Pr3NbO7 in Cmcm, (113) surface, from the bulk band edges / ML-r2SCAN (remark: 4f levels left out) / ionization energy 6.13 eV
beta-AlH4Li(211) surface, from the bulk band edges / ML-HSE06 / ionization energy 7.47 eV
MgMn(PdO3)2 in P312, (10-12) surface, from the bulk band edges / ML-HSE06 / ionization energy 7.48 eV
NaBr·2H2O in P21/c, (010) surface, from the bulk band edges / ML-HSE06 / ionization energy 7.29 eV